# ML estimates

ML-r2SCAN+rVV10 predicts that tetragonal SnO(001) covered by monoclinic HfS3(001) (remark: this method failed a lab check) has a work of separation of 0.29 J m-2.

ML-r2SCAN+rVV10 predicts that bcc W(110) covered by hexagonal SrIn2P2(0001), lattice match 2 (remark: this method failed a lab check) has a work of separation of 2.89 J m-2.

ML-r2SCAN+rVV10 predicts that rhombohedral NiCl2(0001) covered by hexagonal InN(10-10) (remark: this method failed a lab check) has a work of separation of 0.32 J m-2.

ML-r2SCAN+rVV10 predicts that cubic NaBr(100) covered by cubic BAs(110) (remark: this method failed a lab check) has a work of separation of 0.16 J m-2.

ML-r2SCAN+rVV10 gives cubic ZnSe(110) covered by cubic Rb2PtCl6(110) (remark: this method failed a lab check) a work of separation of 0.20 J m-2.

ML-r2SCAN+rVV10 predicts that cubic BP(110) covered by HfO2(011) (Pbca) (remark: this method failed a lab check) has a work of separation of 1.49 J m-2.

ML-r2SCAN+rVV10 gives fcc Cu(111) covered by hexagonal WSe2(0001) (remark: this method failed a lab check) a work of separation of 0.93 J m-2.

ML-r2SCAN+rVV10 gives hexagonal NdGa2(0001) covered by antifluorite Rh2P(111) (remark: this method failed a lab check) a work of separation of 3.11 J m-2.